hexagonal MoTe2(0001) on rhombohedral Sr3V2O8(0001) by ML-r²SCAN+rVV10 with HSE06 band edges → VBM of the film relative to the substrate 0.76 eV
P63/mmc PdTe(10-10) on Fm-3m ScAs(100) by ML-r²SCAN+rVV10 (remark: this method failed a lab check) → work of separation 0.69 J m⁻²
Sn in I4_1/amd, no. 141, Mg at infinite dilution by ML-r²SCAN → solution enthalpy referenced to the pure solute element 0.01 eV
cubic CrN(100) covered by cubic HoN(100) by ML-r²SCAN+rVV10 (remark: this method failed a lab check) → work of separation 1.37 J m⁻²
Li5Fe3O8 in C222, no. 21 by ML-r²SCAN+U+rVV10 → effective mass of electrons 3.3 mₑ
Ta2Pt3Te8 (101) in Pbam, no. 55 by ML-r²SCAN → surface energy per unit area 0.20 J m⁻²
amorphous Co56Ta14Cr8Si22 alloy by ML-r²SCAN (remark: a learned potential made the glass; the modulus is about 15% above a fully relaxed glass's) → Young's modulus E 183 GPa
OAl3 in Pmmn by ML-r²SCAN → rigidity modulus 54 GPa
Sm/AlGaAs2(001) stack by ML-r²SCAN with HSE06 band edges (remark: this method failed a lab check; 4f levels left out) → φBn 0.43 eV
a-(SnO2)0.55(P2O5)0.25(TiO2)0.2 by ML-r²SCAN+rVV10 (remark: a learned potential made the glass) → formation energy per atom (E_form) -2.26 eV per atom
cubic NaCl(110) on rhombohedral Bi2Se3(0001) by ML-r²SCAN+rVV10 with HSE06 band edges → VBM of the film relative to the substrate -1.83 eV
interface between Bi(0001) and InTaO4(010) by ML-r²SCAN+rVV10 (remark: this method failed a lab check) → work of separation 0.48 J m⁻²